Figure 3. Structure of NaO2Sb [#194], whose ML-estimated lattice thermal conductivity is 0.63 W/mK.